Calculated results with some random noise added

crystal, space group, system, functional, remark, result
zinc-blende ZnS, F-43m, vacancy on the S sublattice directly beside Ag on the Zn sublattice, approximate HSE06, -, location of ε(+1/-1) above the valence band edge 1.17 eV
diamond cubic Si, Fd-3m, one N atom in place of a host Si atom directly beside In at a site normally held by Si, approximate HSE06, at or just beyond a band edge in HSE06, 0/-1 thermodynamic level (from VBM) 0.86 eV
beta-Ga2O3, C2/m, Fe on Ga's site next to Si on Ga's site, approximate HSE06, -, transition level for +2/+1 relative to the VBM 0.56 eV
BN, F-43m, S in place of one N atom next to a vacant N site, approximate HSE06, S_N–v_N(0) can rearrange into a lower defect; S_N–v_N(-2) can rearrange into a lower defect; S_N–v_N(-2) has rearranged away from the named sites; S_N–v_N can rearrange into a lower defect, transition level above valence band (0/-2) 4.71 eV
monoclinic ZrO2, -, Nb at a site normally held by Zr in the first coordination shell of substitutional Si on the Zr site, approximate HSE06, some electrons of Nb_Zr–Si_Zr(-2) may be the host's own, "-2/-3 level, VBM-referenced 4.46 eV"
fluorite CaF2, -, one H atom in an interstitial position next to Y at a site normally held by Ca, approximate HSE06, Y_Ca–H_i(+2) is lower with its parts further apart, ε(+2/0) − E_V 5.57 eV
HfO2, Pca21, 1NN complex of Si substituting for Hf with N substituting for O, approximate HSE06, -, ε(+3/+1) referenced to the valence band edge 2.33 eV
bulk 2H-WSe2, -, vacant W site beside Mo in place of one W atom, approximate HSE06, -, E(-1/-2) − E_VBM 0.82 eV
bixbyite In2O3, -, nearest-neighbour configuration of the In vacancy and one F atom in place of a host O atom, approximate HSE06, the host may rearrange around F_O–v_In(+1), ε(+1/-2) above the valence band maximum 1.9 eV
β-Si3N4, P63/m, C_N-Hf_Si complex, approximate HSE06, -, transition level above valence band (+1/0) 1.65 eV
hexagonal La2O3, P-3m1, first-neighbour pair formed by N at a site normally held by O and substitutional Y on the La site, approximate HSE06, the host may rearrange around N_O–Y_La(+5); N_O–Y_La(+5) may not be converged; the host may rearrange around N_O–Y_La(+4), energy of the +5/+4 transition above the valence band top 1.38 eV
3C-SiC, -, Si vacancy immediately neighbouring one C atom in place of a host Si atom, approximate HSE06, C_Si–v_Si can rearrange into a lower defect, transition level above valence band (0/-1) 1.14 eV
"SiGe, ordered as zinc blende (the real alloy is random)", -, complex of a vacancy on the germanium site and interstitial fluorine, approximate HSE06, v_Ge–F_i(+1) can rearrange into a lower defect; v_Ge–F_i can rearrange into a lower defect, thermodynamic charge transition level (+1/-1) from the valence band 0.31 eV
α-SnO, -, V_O defect and F occupying one O site on neighbouring sites, approximate HSE06, -, "+3/+1 level, VBM-referenced 0.27 eV"
"crystalline InGaZnO4, with Ga and Zn ordered in rows", -, O interstitial beside Sn substituting for In, approximate HSE06, Sn_In–O_i(-1) is lower with its parts further apart, ε(+1/-1) above the valence band maximum 2.9 eV
wurtzite AlN, P63mc, C atom occupying a N site paired with substitutional Ge on the Al sublattice, approximate HSE06, -, transition level above valence band (0/-2) 4.69 eV
HfSiO4, I41/amd, complex of B replacing a Si atom and P replacing a Si atom, approximate HSE06, -, thermodynamic +2/+1 level above the valence band 0.09 eV
zinc-blende InP, F-43m, nearest-neighbor pair of a Mg atom occupying an In site and a Mg_In substitution, approximate HSE06, the host may rearrange around Mg_In–Mg_In(0), position of the 0/-2 level above the VBM 0.23 eV
wurtzite BeO, P63mc, nearest-neighbor pair of lithium on the beryllium site and lithium in place of one beryllium atom, approximate HSE06, -, transition level above valence band (0/-1) 0.83 eV